Learned estimates of DFT results for materials that may not exist (not first-principles results)

| compound | symmetry | case | method | remark | result |
|---|---|---|---|---|---|
| ReB | P2/m | - | ML-r2SCAN | - | modulus of rigidity 232 GPa |
| HfN(100)/ZrS3 monolayer junction | - | - | ML-r2SCAN+rVV10 with HSE06 band edges | this method failed a lab check | Schottky barrier Φn 0.1 eV |
| As(01-12)/α-In2Se3 monolayer (tetrahedral In down) junction | - | - | ML-r2SCAN+rVV10 | - | unrelaxed interfacial cleavage energy 0.3 J/m^2 |
| amorphous Al16.7Ge16.3Ta5.8O38.5N22.6 | - | - | ML-r2SCAN | a learned potential made the glass | formation energy per atom -2.0 eV atom⁻¹ |
| MoLuBa2O6 | Immm | - | ML-r2SCAN+U | - | effective hole mass 4 m0 |
| amorphous Zr79La21 oxide | - | - | ML-r2SCAN | a learned potential made the glass | low-frequency dielectric constant 24 |
| K2Na2TeSe | P4mm | - | ML-r2SCAN+rVV10 | - | effective hole mass 1.6 m0 |
| SmLaO2Te | P3m1 | - | ML-r2SCAN+rVV10 | - | modulus of rigidity 49 GPa |
| Au2GeV2Se4 | P2_1/c | - | ML-r2SCAN+rVV10 | - | predicted bandgap energy 0.0 eV |
| amorphous Zr17Ba12.6Hf10.9O41.7N17.9 | - | - | ML-r2SCAN+rVV10 | a learned potential made the glass | mass density ρm 6.3 g/cm³ |
| BiScO3/PbHf0.75Ti0.25O3 on SrHf0.75Ti0.25O3(001) | - | - | an ML model of a dielectric-dependent hybrid+SOC | this method failed a lab check | conduction band offset of PbHf0.75Ti0.25O3 with respect to BiScO3 -0.1 eV |
| Al3AuFe2 | P4/mmm | - | ML-PBEsol | - | resistivity ρ at 300 K 18 micro-ohm cm |
| amorphous Nb19Ti6Hf3Zr2.1O69.8 | - | - | ML-r2SCAN+rVV10 | a learned potential made the glass | formation energy per atom -3.1 eV atom⁻¹ |
| amorphous Zn33.6Y8.6Ta3.2O54.5 | - | - | ML-r2SCAN+rVV10 | a learned potential made the glass | mass density ρm 5.9 g/cm³ |
| In2ZnS4 | P2/m | (001) face | ML-r2SCAN | - | ionization potential 6.6 eV |
| La0.5Bi0.5Al0.75Sc0.25O3–LaGaO3 heterointerface on SrTiO3(001) | - | - | an ML model of a dielectric-dependent hybrid+SOC | this method failed a lab check | conduction band offset of LaGaO3 with respect to La0.5Bi0.5Al0.75Sc0.25O3 1.1 eV |
| AgLaSrSeS2 | Cmcm | - | ML-r2SCAN and r2SCAN+rVV10 | - | static dielectric constant κ 15 |
| fcc Ni | - | Ge in dilute solid solution | ML-r2SCAN | - | enthalpy of solution from the pure element -0.8 eV |
| CdCu2GeS4 | Pmn2_1 | interstitial hydrogen | an ML model of the study of a defect (r2SCAN, against HSE06's band edges) | further charges may be stable | energy of formation of the defect with the Fermi energy at the gap centre, in the growth limit that favours it 1.7 eV |
| Mg3Sr2S5 | Cmcm | (010) face | ML-r2SCAN | - | ionization potential 5.3 eV |
| ZnKP | P6_3/mmc | (10-10) face | ML-r2SCAN | - | surface formation energy 0.6 J/m^2 |
| InNa3Rb2O4 | P2_1/c | - | ML-r2SCAN | - | predicted bandgap energy 2.6 eV |
| CaTlNaCl6 | P-31c | - | ML-r2SCAN+rVV10 | - | electron effective mass m* 1.2 m0 |
| RuSmP3 | I4mm | (103) face | ML-r2SCAN | - | surface formation energy 1.0 J/m^2 |
| TiZrIn4O10 | P1 | - | ML-HSE06 | - | predicted bandgap energy 3.7 eV |
| amorphous germanium-antimony-tellurium (9 at.% Ge, 16 at.% Sb and 75 at.% Te) | - | - | ML-r2SCAN with HSE06's shift | a learned potential made the glass; this method failed a lab check | predicted optical band gap (Tauc) 0.5 eV |
| amorphous Ti79N18Pb3 oxide | - | - | ML-r2SCAN with HSE06's shift | a learned potential made the glass; this method failed a lab check | predicted optical band gap (Tauc) 3.8 eV |
| In(101) [I4/mmm]/PbTe(100) [Fm-3m] | - | - | ML-r2SCAN+rVV10 with HSE06 band edges | this method failed a lab check | Schottky barrier Φn -0.3 eV |
| PON | C2 | oxygen self-interstitial, at the allowed chemical potentials that minimize its formation energy | ML-r2SCAN with HSE06 band edges | further charges may be stable | formation energy (EF = Eg/2) 4.1 eV |
| NaPtZn | P-3m1 | - | ML-LDA | - | B0 59 GPa |
| YZn(110) [Pm-3m]/InP(110) [F-43m] | - | - | ML-r2SCAN+rVV10 with HSE06 band edges | this method failed a lab check | Schottky barrier Φn 0.2 eV |
| Be4Ni5Te | P4/nmm | - | ML-r2SCAN | - | predicted bandgap energy 0.0 eV |